Estimated by a model fitted to DFT

Q: What does surrogate HSE06 give for Li on Al's site next to Si on N's site in wurtzite AlN (P63mc)?
A: The binding energy (positive if they attract) (Fermi level at the valence band's top) is 6.42 eV.

Task: estimate the ML-estimated HSE06 result for Cl on Ge's site next to P on Ge's site in germanium.
Answer: fixed-charge binding energy (q = +1) 1.03 eV

Task: estimate the surrogate HSE06 result for a nearest-neighbor pair of a K_i interstitial and a Zr atom occupying an In site in zinc-blende InP (F-43m).
Answer: binding energy (positive if they attract) (Fermi level at the conduction band's bottom) -0.29 eV

Q: What does ML-HSE06 give for Li on Ga's site next to interstitial Ni in hexagonal GaN?
A: The energy lowering upon pairing, Li_Ga(-1) + Ni_i(+2) → Li_Ga–Ni_i(+1) is 2.62 eV.

Task: estimate the ML-HSE06 result for a nearest-neighbor pair of a P atom occupying an Al site and Ca in place of one Al atom in α-Al2O3 (R-3c).
Answer: pair binding energy at total charge -5 -0.85 eV

Q: What does ML-estimated HSE06 give for a complex of a K atom occupying a Si site and Sn replacing a Ge atom in zinc-blende SiGe (an ordered alloy)?
A: The binding energy of the -1 complex is 0.35 eV.

Task: estimate the ML-estimated HSE06 result for a V_Hf vacancy beside Y on the Hf site in monoclinic HfO2.
Answer: complex binding energy for total charge -5 -0.62 eV

Task: estimate the surrogate HSE06 result for the Na_Zn-Zn_Ga pair in crystalline InGaZnO4, with Ga and Zn ordered in rows.
Answer: binding energy (positive if they attract) (between neutral defects) 0.25 eV

Task: estimate the estimated HSE06 result for a complex of As substituting for O and B substituting for Si in α-quartz SiO2 (P3221).
Answer: binding energy of the neutral pair 3.8 eV

Task: estimate the ML-estimated HSE06 result for a Be interstitial beside Te in place of one Si atom in diamond cubic Si (Fd-3m).
Answer: energy lowering upon pairing, Te_Si(+2) + Be_i(0) → Te_Si–Be_i(+2) 0.81 eV

Task: estimate the ML-estimated HSE06 result for Ge replacing a Ca atom next to substitutional Ni on the Ca sublattice in CaF2 (Fm-3m).
Answer: pair binding energy (Ge_Ca(0) + Ni_Ca(-2) → Ge_Ca–Ni_Ca(-2)) 1.16 eV

Q: What does estimated HSE06 give for Zn occupying one C site and a single Mn atom replacing Si on neighbouring sites in 4H-SiC?
A: The energy lowering upon pairing, Mn_Si(-1) + Zn_C(-1) → Mn_Si–Zn_C(-2) is 0.8 eV.

Task: estimate the ML-predicted HSE06 result for the As_La-S_O pair in rhombohedral LaAlO3.
Answer: binding energy at E_F = the valence band's top -0.16 eV

Task: estimate the ML-estimated HSE06 result for W at a site normally held by Zr in the first coordination shell of substitutional Ti on the Zr site in monoclinic ZrO2.
Answer: energy gain upon Ti_Zr(-1) + W_Zr(0) → Ti_Zr–W_Zr(-1) 0.07 eV

Q: What does estimated HSE06 give for the F-on-As substitution next to N occupying one As site in zinc-blende GaAs (F-43m)?
A: The charge-conserving binding energy for F_As(-2) + N_As(0) → F_As–N_As(-2) is 0.46 eV.

Q: What does ML-estimated HSE06 give for Na on Zn's site next to Re on Zn's site in wurtzite ZnO?
A: The binding energy (attraction positive) for Na_Zn(-1) + Re_Zn(+3) → Na_Zn–Re_Zn(+2) is 1.39 eV.

Q: What does ML-predicted HSE06 give for Na on In's site next to W on In's site in bixbyite In2O3?
A: The pair binding energy at total charge +1 is 2.49 eV.

Q: What does ML-predicted HSE06 give for a complex of I substituting for O and a Be_i interstitial in alpha-quartz GeO2 (P3121)?
A: The fixed-charge binding energy (q = 0) is 0.81 eV.

Task: estimate the ML-predicted HSE06 result for the C_O-Ge_Ga pair in β-Ga2O3.
Answer: binding energy (positive if they attract) (between neutral defects) 1.39 eV

Q: What does ML-predicted HSE06 give for Se occupying one O site immediately neighbouring Sc on the O sublattice in cubic Sc2O3?
A: The reaction energy gain for Sc_O(0) + Se_O(0) → Sc_O–Se_O(0) is 0.92 eV.

Task: estimate the surrogate HSE06 result for substitutional Ga on the Si site immediately neighbouring Sc occupying one Si site in β-Si3N4.
Answer: binding energy (positive if they attract) (Fermi level at the conduction band's bottom) -0.71 eV

Q: What does ML-predicted HSE06 give for a B atom occupying a Si site paired with substitutional Ge on the Hf sublattice in HfSiO4 (I41/amd)?
A: The binding energy (Fermi level at the valence band's top) is 0.09 eV.

Task: estimate the ML-estimated HSE06 result for a nearest-neighbor pair of a Be atom at an interstitial site and In at a B site in h-BN (P63/mmc).
Answer: defect-pair binding energy for In_B(0) + Be_i(+2) → In_B–Be_i(+2) 1.11 eV

Q: What does estimated HSE06 give for Ge on the Ga sublattice directly beside substitutional Hf on the Ga site in 3C-GaP?
A: The binding energy (positive if they attract) (Ge_Ga(+1) + Hf_Ga(+1) + 2 e⁻ → Ge_Ga–Hf_Ga(0)) is -0.22 eV.

Q: What does estimated HSE06 give for a complex of a chlorine atom occupying a sulfur site and phosphorus in place of one sulfur atom in zinc-blende ZnS?
A: The binding energy when E_F lies at mid-gap is 0.5 eV.

Task: estimate the ML-predicted HSE06 result for C on S's site next to Se on S's site in tungstenite (WS2) (P63/mmc).
Answer: E_B (neutral) 0.07 eV

Q: What does estimated HSE06 give for an empty O lattice site and Si substituting for O side by side in wurtzite BeO?
A: The binding energy at E_F = mid-gap is 2.63 eV.

Task: estimate the estimated HSE06 result for a nearest-neighbor pair of interstitial C and Sn on the O site in litharge-type SnO.
Answer: binding energy of the pair in charge state 0 1.05 eV

Task: estimate the surrogate HSE06 result for the Cl_S-O_S pair in molybdenite (MoS2) (P63/mmc).
Answer: binding energy (positive if they attract) (Cl_S(0) + O_S(0) → Cl_S–O_S(0)) 0.17 eV

Q: What does ML-HSE06 give for P on Zr's site next to a vacancy of O in Hf0.5Zr0.5O2 in hafnia's polar orthorhombic form, with Hf and Zr in alternate (001) planes?
A: The binding energy (positive if they attract) (between neutral defects) is 1.27 eV.